# Surrogate-model predictions for possibly hypothetical materials

amorphous Te-Si-Sb-Ge (35 at.% Si, 9 at.% Sb and 6 at.% Ge, balance Te) by ML-DFT (r2SCAN) (remark: a learned potential made the glass) => static dielectric constant 14.7
amorphous Hf87Ta7Zr6 oxynitride with 34% N by ML-r²SCAN+rVV10 (remark: a learned potential made the glass) => formation energy E_f -2.97 eV/atom
Co-Ti-Al-Si glass (11 at.% Ti, 11 at.% Al and 3 at.% Si, balance Co) by ML-DFT (r2SCAN) (remark: a learned potential made the glass) => dens. 7.53 g/cc
trigonal calcium silver fluoride (CaAg2F6) in P-31c by ML-DFT (r2SCAN) => K0 62 GPa
rhombohedral intermetallic Sc3Zr2Al3 in R-3m by ML-DFT (r2SCAN) => Drude plasma energy ħΩ_p 2.43 eV
orthorhombic intermetallic Au5HgCo2 in Immm by ML-DFT (r2SCAN) => E_f 0.14 eV/atom
CuAg in P4/nmm, (001) surface by an ML model of the study of adsorption in HSE06+D4 (starting from r²SCAN+rVV10's structures) => energy change on sulfur adsorption using the HSE06 hybrid functional with Grimme's D4 dispersion -0.75 eV
Sr3La3Sn4Au8 in C2/m by ML-DFT (r2SCAN) => predicted E_gap 0.00 eV
InxAl1−xAs (x = 0.5625)/GaAs1−xSbx (x = 0.875) heterostructure on InP(001) by ML-HSE06+SOC (remark: this method failed a lab check) => VBO (In0.5625Al0.4375As relative to GaAs0.125Sb0.875) -0.99 eV
MgAl in P4/mmm by ML-DFT (r2SCAN) => E_f 0.02 eV/atom
tetragonal Cu3PSe4 in I-42m, lithium interstitial (Li(i)), in the growth regime where the defect forms most readily by ML-r²SCAN with HSE06 band edges (remark: further charges may be stable) => defect formation enthalpy with the Fermi energy at midgap 1.09 eV
hexagonal intermetallic NiPt2Sn3 in P6_3/mmc by ML-DFT (r2SCAN) => K0 139 GPa